Read every value below as a machine-learned estimate of what the stated method would give, not as a calculation or measurement. Some random noise has been added.

Evaluating the relaxed film-substrate work of separation for an overlayer of Pt(111) on ReO3(110) (rhenium trioxide structure) with an amount of H equivalent to 0.29 ML at the buried interface (remark: not checked against measurements) with surrogate r2SCAN gives 0.28 J/m2.
Q: What is the surrogate HSE06 pair binding energy (neutral charge states, negative if unbound) for an interstitial Mn atom adjacent to an interstitial S atom in Ge? A: about 0.9 eV.
With the surrogate HSE06 functional, the pair binding energy for the Mn_i defect as a nearest neighbour of a single Ta interstitial in monoclinic HfO2 (remark: all defects neutral) works out to 0.8 eV.
Question: For a vacancy on the N sublattice and one Ag atom in place of a host Al atom in adjacent positions in the wurtzite AlN lattice, what is the neutral-state binding energy in surrogate HSE06? Answer: 5.88 eV.
According to surrogate HSE06, the defect binding energy (pair and separate parts all uncharged, positive means bound) for a single Ti interstitial and the Si-on-As substitution on neighbouring sites in AlAs (F-43m) equals 2.66 eV.
Applied to AgMg(110) on orthorhombic perovskite-type LaScO3(100) with Cl at a coverage of 0.42 ML between them (remark: this method failed a lab check: a work of adhesion's change between two substrates), surrogate r2SCAN+rVV10 gives the relaxed interfacial work of separation as 1.1 J/m².
At the surrogate r2SCAN level, the work of separation (relaxed, with the impurity staying on whichever surface gives the lower energy) for In(101) on Al-ended γ-LiAlO2-type LiAlO2(101) with H at an areal density of 3.6 nm^-2 between them (remark: not checked against measurements) is 0.7 J/m2.
Here the energy of segregation (dopant at the optimal interface site minus dopant in the semiconductor) for Na at an interstitial site sitting between the Ru film and the SiGe(001) surface (remark: an idealized interface) is given by surrogate r2SCAN as -1.2 eV.
Evaluating the work of separation (relaxed, with the impurity staying on whichever surface gives the lower energy) for a layer of Zn(0001) on a substrate of Ti-ended Mn5Si3-type Ti5Si3(10-11) with 0.24 ML of C sandwiched between them (remark: this method has passed no lab check, and failed one on pairs that react) with surrogate r2SCAN+rVV10 gives 1.9 J/m².
Going by surrogate HSE06, the defect binding energy (pair and separate parts all uncharged, positive means bound) for the V_O defect next to Be substituting for Cu in Cu2O should be 0.0 eV.
The relaxed work of separation obtained with surrogate r2SCAN+rVV10 for the Cu(111)/ZrC(001) (rock salt structure) junction incorporating H at a coverage of 1/3 ML (remark: this method has passed no lab check, and failed one on pairs that react) is 1.9 J/m2.
Using surrogate HSE06, we find that the association energy (energy released on pairing, with all species neutral) for a single La atom replacing Ge immediately neighbouring the O interstitial in SiGe is 1.49 eV.
Based on surrogate HSE06, the binding energy (energy released when two neutral defects form a neutral pair) for the Y_Cd substitutional defect paired with an extra F atom between lattice sites at nearest-neighbour distance in CdTe is estimated at 2.7 eV.
The predicted neutral-pair binding energy (positive when the pair is more stable than its separate neutral parts) for interstitial Na with the B interstitial as its nearest neighbour in silicon, using surrogate HSE06, is 1.56 eV.
Question: For the nearest-neighbour configuration of Na occupying one In site and substitutional C on the P site in zinc-blende InP, what is the complex binding energy (sum of the two neutral formation energies minus that of the neutral pair) in surrogate HSE06? Answer: about 0.66 eV.
For a system consisting of a single N interstitial at the junction of Pd and Si(110) (remark: an idealized interface), the surrogate r2SCAN segregation energy per atom (most stable interface position minus a position inside the semiconductor) is about -1.5 eV.
If surrogate r2SCAN is used for the Mg-on-Si substitution at the Ir2Si/SiGe(001) interface (remark: an idealized interface), the resulting interfacial segregation energy (energy at the preferred interface site, taking the semiconductor interior as zero) is -2.54 eV.
Modelling the 1NN complex of the Zr interstitial with substitutional Pd on the Si site in SiGe (F-43m) with surrogate HSE06, one finds that the defect binding energy (pair and separate parts all uncharged, positive means bound) is 2.0 eV.
